At the ML-r²SCAN on a learned potential's paths level, O migration by the vacancy mechanism in Y2O3 [R-3c] (charge: -2, path: the easiest) shows a migration barrier of 1.00 eV. According to ML-r²SCAN on a learned potential's paths, Mg migration by the interstitial mechanism in Li2Mg3Si2 [P2/m] (charge: 2, path: the easiest) has a migration barrier of 0.26 eV. At the ML-r²SCAN on a learned potential's paths level, Cd diffusion via vacancies in cubic Fe₉Cd₃Zn₃₉Eu [Pm3̄m] (path: the easiest) shows a migration barrier of 1.23 eV. At the ML-HSE06 on a learned potential's paths level, Teᵢ migration in triclinic Ge₂₀Te₅Se₆S₉ [P1̄] (ion charge: 2, path: the easiest) shows a migration barrier of 0.44 eV. At the ML-HSE06 on a learned potential's paths level, Li diffusion via vacancies in orthorhombic Li₄KCsSb₂ [Pmm2] (path: the easiest) shows a migration barrier of 0.44 eV. According to ML-r²SCAN+rVV10 on a learned potential's paths, K diffusion via vacancies in hexagonal TbKS₂ [P6₃/mmc] (ion charge: 1, path: the easiest) has a migration barrier of 0.72 eV. At the ML-HSE06 on a learned potential's paths level, O diffusion via vacancies in monoclinic ScY₂SbO₆ [C2/c] (ion charge: -2, path: the easiest) shows a migration barrier of 0.76 eV. According to ML-HSE06 on a learned potential's paths, Ca migration by the interstitial mechanism in Ca2Nb2O7 [Fd-3m] (charge: 2, path: the easiest) has a migration barrier of 0.98 eV. At the ML-r²SCAN on a learned potential's paths level, Y diffusion via vacancies in trigonal GaMgYGe₂ [P3m1] (path: the easiest) shows a migration barrier of 2.11 eV. According to ML-r²SCAN on a learned potential's paths, Lu migration by the vacancy mechanism in Lu7MgTa2N11 [C2] (charge: 3, path: the easiest) has a migration barrier of 2.80 eV. At the ML-r²SCAN on a learned potential's paths level, O migration by the vacancy mechanism in Mg4Nb2O9 [P-3c1] (charge: -2, path: the easiest) shows a migration barrier of 1.13 eV. According to ML-r²SCAN on a learned potential's paths, Ga diffusion via vacancies in hexagonal Ga₄SiC₄ [P6₃mc] (ion charge: 3, path: the easiest) has a migration barrier of 1.32 eV. At the ML-HSE06 on a learned potential's paths level, S diffusion via vacancies in cubic Pr₂Cs₄Se₃S₄ [P4̄3n] (ion charge: -2, path: the easiest) shows a migration barrier of 0.87 eV. At the ML-HSE06 on a learned potential's paths level, Ba diffusion via vacancies in orthorhombic SnBaO₃ [P2₁2₁2₁] (ion charge: 2, path: the easiest) shows a migration barrier of 1.30 eV. According to ML-HSE06 on a learned potential's paths, Fe diffusion via vacancies in cubic AuFeMg₃K₄O₈ [Pm3̄m] (ion charge: 2, path: the easiest) has a migration barrier of 1.82 eV. At the ML-r²SCAN on a learned potential's paths level, O migration by the vacancy mechanism in PdAu2O4 [P4/ncc] (path: the easiest) shows a migration barrier of 1.50 eV. At the ML-r²SCAN+rVV10 on a learned potential's paths level, Zn diffusion via vacancies in rhombohedral GaZn₃Co [R3̄m] (ion charge: 2, path: the easiest) shows a migration barrier of 0.55 eV. According to ML-r²SCAN on a learned potential's paths, Mo migration by the interstitial mechanism in MoGe2 [C2/m] (path: the easiest) has a migration barrier of 0.91 eV. According to ML-HSE06 on a learned potential's paths, Te diffusion via vacancies in triclinic Te₄OS₃ [P1̄] (ion charge: 2, path: the easiest) has a migration barrier of 0.60 eV. According to ML-r²SCAN on a learned potential's paths, Niᵢ migration in cubic CuNi₃ [Fm3̄m] (path: the easiest) has a migration barrier of 0.18 eV. According to ML-r²SCAN on a learned potential's paths, O diffusion via vacancies in orthorhombic V₂BaO₆ [Pbam] (ion charge: -2, path: the easiest) has a migration barrier of 0.39 eV. According to ML-HSE06 on a learned potential's paths, Biᵢ migration in rhombohedral Bi₂SeS₂ [R3̄m] (ion charge: 1, path: the easiest) has a migration barrier of 1.06 eV. According to ML-r²SCAN on a learned potential's paths, O diffusion via vacancies in orthorhombic Ag₂O₅Se [Pnnm] (ion charge: 1, path: the easiest) has a migration barrier of 0.63 eV. According to ML-HSE06 on a learned potential's paths, Sr diffusion via vacancies in orthorhombic Ta₂Sr₂O₇ [Cmc2₁] (ion charge: 2, path: the easiest) has a migration barrier of 2.50 eV. At the ML-HSE06 on a learned potential's paths level, O diffusion via vacancies in triclinic Ta₂Mg₂O₇ [P1̄] (ion charge: -2, path: the easiest) shows a migration barrier of 0.83 eV. At the ML-r²SCAN+U on a learned potential's paths level, Cr diffusion via vacancies in monoclinic NbZr₃Cr₄F₂₄ [Pm] (ion charge: 1, path: the easiest) shows a migration barrier of 1.55 eV. According to ML-HSE06 on a learned potential's paths, S diffusion via vacancies in hexagonal SmCsS₂ [P6₃/mmc] (ion charge: -2, path: the easiest) has a migration barrier of 1.25 eV. At the ML-HSE06 on a learned potential's paths level, Oᵢ migration in trigonal Bi₂RaO₆ [P3̄1m] (path: the easiest) shows a migration barrier of 1.44 eV. At the ML-r²SCAN on a learned potential's paths level, Pt diffusion via vacancies in orthorhombic PtNiNb [Cmcm] (path: the easiest) shows a migration barrier of 1.53 eV. At the ML-r²SCAN+rVV10 on a learned potential's paths level, Cd migration by the interstitial mechanism in Ba2CdS3 [Cc] (charge: 2, path: the easiest) shows a migration barrier of 0.49 eV. According to ML-r²SCAN on a learned potential's paths, Oᵢ migration in rhombohedral Tc₂Ba₁₀C₁₂N₆O₃ [R3̄] (path: the easiest) has a migration barrier of 0.96 eV. According to ML-r²SCAN on a learned potential's paths, O migration by the interstitial mechanism in IrV2O6 [P42/mnm] (path: the easiest) has a migration barrier of 0.58 eV.